Machine-learning estimates, not calculations

At the ML-predicted r2SCAN+rVV10 level, Sr (111) on top of Pd₂Si (101̄1) (Fe2P structure) (remark: this method has passed no lab check, and failed one on pairs that react) shows a work of separation of 2.25 J/m².

At the ML-predicted r2SCAN+rVV10 level, Imma BaAg2(011) on P63/mmc Cd(0001) shows a work of separation of 1.1 J/m².

At the ML-predicted r2SCAN+rVV10 level, Ga (001) (Cmce) grown on Hf (101̄0) (P6₃/mmc) shows a work of separation of 3.09 J/m².

At the ML-predicted r2SCAN+rVV10 level, P63mc ZnO(11-20) on R-3 CaPdF6(01-12) shows a work of separation of 1.01 J/m².

According to ML-predicted r2SCAN+rVV10, CdSnAs₂ (100) (I4̄2d) grown on Cu₂ZnGeTe₄ (001) (I4̄) has a work of separation of 0.73 J/m².

At the ML-predicted r2SCAN+rVV10 level, Dy (101̄0) (P6₃/mmc) grown on CoGa (111) (Pm3̄m) shows a work of separation of 3.83 J/m².

At the ML-predicted r2SCAN+rVV10 level, PtIn₂ (110) (Fm3̄m) grown on MoO₃ (100) (Pnma) (remark: this method failed a lab check: work of separation) shows a work of separation of 0.75 J/m².

According to ML-predicted r2SCAN+rVV10, P42/mnm MoO2(100) on I-42m Cu2ZnGeSe4(101) (remark: this method failed a lab check: work of separation) has a work of separation of 0.32 J/m².